Values estimated by a neural network

ML-r²SCAN+rVV10 run on Hf3Pt3As4 (space group I-43d) finished: estimated lowest direct bandgap = 1.26 eV
ML-r2SCAN run on orthorhombic ordered Dy2Te0.5Se2.5 (space group Fdd2) (remark: 4f levels left out) finished: estimated lowest direct bandgap = 1.21 eV
ML-GW (G0W0@r²SCAN) run on hexagonal CaCo3O4 (space group P-62c) finished: estimated lowest direct bandgap = 1.98 eV
ML-HSE06 run on orthorhombic ZrHF3 (space group Imma) finished: estimated lowest direct bandgap = 6.01 eV
ML-r2SCAN run on monoclinic Li5AgSe3 (space group C2/c) finished: estimated lowest direct bandgap = 2.43 eV
ML-HSE06 run on monoclinic NaFeW2S8 (space group P2/c) finished: estimated lowest direct bandgap = 1.49 eV
ML-r²SCAN+rVV10 run on monoclinic K3TaTe2SeO (space group Pc) finished: estimated lowest direct bandgap = 2.36 eV
ML-GW (G0W0@r²SCAN) run on trigonal Sr9Y2O12 (space group P-3m1) finished: estimated lowest direct bandgap = 5.75 eV